{"formula": "Mg2GeO4", "sg": "Fddd", "case": "(010) surface", "xc": "ML-r2SCAN+U", "tensile surface stress averaged over directions [N/m]": 0.35}
{"formula": "MgCsF3", "sg": "#221", "case": "(111) facet", "xc": "ML-r²SCAN", "tensile surface stress averaged over directions [N/m]": -0.09}